Estimated by a model fitted to DFT

Compound  System  Functional  Remark  Transition level below conduction band (+1/0) [eV]
w-AlN  nearest-neighbor pair of a vacant aluminum site and an arsenic atom occupying an aluminum site  ML-estimated HSE06  shallow levels aren't counted  3.99